{"formula": "Al6F34K2Sr7", "sg": "C2/m, No. 12", "xc": "ML-r2SCAN", "hole mass [m_e]": 24.6}
{"formula": "BaCa6Nb4O17", "sg": "R-3m, No. 166", "xc": "ML-r2SCAN", "electronic permittivity": 4.21}
{"formula": "(001)-oriented Au2HfLiRh4 surface", "sg": "P4/mmm, No. 123", "xc": "ML-r2SCAN", "surface energy [J/m²]": 1.67}
{"formula": "Al4SiO8", "sg": "P42/nnm", "xc": "ML-r2SCAN", "mean lattice thermal conductivity with one isotope of each element at 300 K by the Boltzmann equation in r2SCAN [W/(m K)]": 35}
{"formula": "(01-1)-oriented CaMg3Nb10ScSr3 surface", "sg": "P-1, No. 2", "xc": "ML-r2SCAN", "surface energy [J/m²]": 0.77}
{"formula": "NbSr4", "sg": "I4_1/amd, No. 141", "xc": "ML-r2SCAN", "plasma frequency [eV]": 1.90}
{"formula": "MoN5Ti3", "sg": "Cmcm, No. 63", "xc": "ML-r2SCAN", "bulk modulus [GPa]": 283}
{"formula": "NaH31C20Br3N7O9", "sg": "I-4m2, No. 119", "xc": "ML-r²SCAN+rVV10", "hole mass [m_e]": 8.0}
{"formula": "a-Sc0.56Hf0.44O1.72", "xc": "ML-r2SCAN", "remark": "a learned potential made the glass", "static dielectric constant": 20.1}
{"formula": "BeF2(10-10) [P3_121] grown on ZnTe(110) [F-43m]", "xc": "ML-r²SCAN+rVV10", "remark": "this method failed a lab check", "work of separation [J/m²]": 0.41}
{"formula": "Cu alloyed with S (T = 750 K)", "xc": "ML-r2SCAN", "free energy of segregation to grain boundaries [eV]": -0.95}
{"formula": "Pt5Ga3 on AlN(000-1)", "xc": "ML-r²SCAN with HSE06 band edges", "remark": "this method failed a lab check", "electron barrier [eV]": 2.98}
{"formula": "crystalline HfWC2 on amorphous ZrO2", "xc": "ML-r2SCAN", "remark": "a learned potential made the glass; this method failed a lab check", "effective work function [eV]": 3.90}
{"formula": "Ag(100)/single-layer h-BN contact", "xc": "ML-r²SCAN+rVV10", "unrelaxed work of separation [J/m²]": 0.39}
{"formula": "MgCN2(01-12) [R-3m] grown on GeO2(10-11) [P3_121]", "xc": "ML-r²SCAN+rVV10", "remark": "this method failed a lab check", "work of separation [J/m²]": 1.17}
{"formula": "BiO6PuTl2", "sg": "Fm-3m, No. 225", "xc": "ML-r²SCAN+U", "predicted band gap [eV]": 1.13}
{"formula": "a-Si0.46La0.37Y0.17OxNy (N/(N+O) = 0.21)", "xc": "ML-r2SCAN", "remark": "a learned potential made the glass", "predicted gap with tail states [eV]": 3.43}
{"formula": "MgMoO3", "sg": "Pnma", "case": "Mg and Mo on each other's sites, charge: 0", "xc": "ML-r²SCAN+U", "energy to exchange two nearby atoms [eV]": 1.15}
{"formula": "amorphous Be0.9Zr0.1O1.1 on 4H-SiC", "xc": "ML-r²SCAN with hybrid band edges", "remark": "a learned potential made the glass; this method failed a lab check", "electron barrier [eV]": 1.67}
{"formula": "BiF2InO2", "sg": "P-4m2, No. 115", "xc": "ML-r2SCAN", "shear modulus [GPa]": 42.1}
{"formula": "Bi6MoO12", "sg": "R-3, No. 148", "case": "temperature: 300", "xc": "ML-r2SCAN", "mean lattice thermal conductivity with one isotope of each element at 300 K by the Boltzmann equation in r2SCAN [W/(m K)]": 1.43}
{"formula": "AlC2P", "sg": "I-42d, No. 122", "xc": "ML-r2SCAN", "electronic permittivity by r2SCAN": 6.52}
{"formula": "N6H10Se5", "sg": "C2", "xc": "ML-r²SCAN+rVV10", "mean electron effective mass [electron masses]": 0.87}
{"formula": "amorphous La62Ti27Si11 oxide", "xc": "ML-HSE06", "remark": "a learned potential made the glass", "predicted gap with tail states [eV]": 4.83}